Meanwhile, the ML-estimated linear thermal expansion coefficient of Cd₀.₅Mg₀.₅O is 13.9 10⁻⁶/K.
As₃.₅₈Sn₀.₄₂ (ML-estimated linear thermal expansion coefficient: 14.2 10⁻⁶/K)